Crystal; Space group; Functional; Result
BiNi2Te2; P63/mmc; ML-r2SCAN+rVV10; bare plasma frequency ωpl 3.82 eV
Ga3Ni4Sn2; #139; ML-r2SCAN meta-GGA; bare plasma frequency ωpl 5.46 eV
Cr3Au2; I4/mmm; ML-r2SCAN meta-GGA; bare plasma frequency ωpl 3.34 eV
BaNiSi3; I4mm; ML-r2SCAN meta-GGA; bare plasma frequency ωpl 4.51 eV
CHfTa; #156; ML-r2SCAN meta-GGA; bare plasma frequency ωpl 4.28 eV
Ba2CaNi3Y9; #36; ML-r2SCAN meta-GGA; bare plasma frequency ωpl 1.36 eV
B12La; #225; ML-r2SCAN meta-GGA; bare plasma frequency ωpl 4.93 eV
NiPd3; #63; ML-r2SCAN meta-GGA; bare plasma frequency ωpl 5.34 eV
Ba3Ni2; #12; ML-r2SCAN meta-GGA; bare plasma frequency ωpl 1.79 eV
Cu3ErNiPt4Sb; #189; ML-r2SCAN meta-GGA; bare plasma frequency ωpl 3.61 eV
BaIr4Sn6; #121; ML-r2SCAN, from the Fermi surface; ⟨ωp⟩ 2.65 eV
LaPdPtSi2; #139; ML-r2SCAN meta-GGA; bare plasma frequency ωpl 4.85 eV